Surrogate-model predictions for known or invented materials (not calculations)

SrAg$_{2}$GeS$_{4}$(100) slab in #23 | ML-DFT-r2SCAN | E$_{vac}$ − E$_{VBM}$: 5.44 eV
Cs$_{2}$KIrF$_{6}$ in #8 | ML-DFT-r2SCAN | electron effective mass m*: 3.2 mₑ
I4/mmm Cs$_{2}$HgO$_{2}$(110)/R$\bar{3}$ magnesium titanate (0001) heterojunction | ML-r²SCAN+rVV10 with HSE06 band edges | valence band offset of Cs$_{2}$HgO$_{2}$ with respect to MgTiO$_{3}$: 1.33 eV
amorphous germanium-antimony-tellurium (36 at.% Ge, 20 at.% Sb and 44 at.% Te) | ML-r²SCAN+rVV10 (remark: a learned potential made the glass) | energy of formation from the elements: 0.07 eV atom⁻¹
CrO$_{2}$F$_{2}$ (chromium difluoride dioxide) in #63 | ML-r²SCAN+rVV10 | electron effective mass m*: 3.5 mₑ
Na$_{7}$VO$_{6}$ in #134 | ML-DFT-HSE06 | predicted bandgap energy: 2.91 eV
Fm$\bar{3}$m dysprosium dihydride (111)/Pnma magnesium orthosilicate (010), coincidence cell 2 | ML-r²SCAN+rVV10 (remark: this method failed a lab check) | work per unit area to separate the interface into two free surfaces: 1.24 J/m2
Pd3AgMn in P21/m, (001) surface | ML-DFT-PBEsol | workfunction: 4.76 eV